Source of all values: a machine-learned model estimating the named method's output, not calculations or measurements. Some random noise has been added.

The surrogate HSE06 hybrid DFT pair binding energy for neutral defects (energy released on pairing) for a vacancy of Mg next to Ba on Mg's site in MgO (Fm-3m) is 0.7 eV.
The surrogate r2SCAN+rVV10 prediction for the relaxed work of separation of the Cr (110)/Ta2C (01-12) (anti-CdI2 structure) junction incorporating N impurities at 5.9e14 cm⁻² (remark: this method has passed no lab check, and failed one on pairs that react) is 3.51 J/m2.
We consider interstitial Ni next to interstitial vanadium in diamond cubic Si (Fd-3m), for which the surrogate HSE06 hybrid DFT association energy (neutral defects, positive if bound) is 1.07 eV.
As for Pd (001) bonded to ZrO2 (101) (tetragonal zirconia structure) with Cl at an areal density of 4.4 nm^-2 in between (remark: this method failed a lab check: a work of adhesion's change between two substrates), the relaxed separation work (lower of the values for leaving the impurity on the film or on the substrate) with surrogate r2SCAN+rVV10 comes out at 0.5 J/m2.
Checked the surrogate r2SCAN meta-GGA interface segregation energy for interstitial F located at the Si (110)/La boundary (remark: an idealized interface) and got -3.1 eV.
In the surrogate r2SCAN meta-GGA description of a single Sc interstitial at the interface of Ti on SiGe (001) (remark: an idealized interface), the segregation energy per dopant atom is -2.5 eV.
System: a single Cl interstitial trapped by the vacancy-dopant cluster TeV in Si; functional: surrogate HSE06 hybrid DFT; sequential binding energy (energy with which the preformed neutral cluster holds one further neutral interstitial): about 3.7 eV.
Property: total neutral-cluster binding energy; system: the dopant-decorated vacancy MgC2V in diamond-cubic Ge (Fd-3m); surrogate HSE06 hybrid DFT value: 2.4 eV.
The value we adopt for the surrogate HSE06 hybrid DFT binding energy (positive if they attract) (between neutral defects) of the C-Cu pair (C_i–Cu_i) in bromellite (beryllium monoxide) is 5.1 eV.
According to surrogate r2SCAN+rVV10, the film-substrate work of separation (including relaxation, with the impurity remaining on the surface where it is more stable) for the Os (0001)/ReB2 (11-20) (rhenium diboride structure) junction incorporating Mn at 0.45 monolayer coverage (remark: this method has passed no lab check, and failed one on pairs that react) equals 5.8 J/m2.
